Machine-learning estimates, not calculations

I41/amd Mo2N(001) on Pm-3m PdCu3(100)
functional: ML-r2SCAN+rVV10
work of separation per unit area: 3.11 J/m^2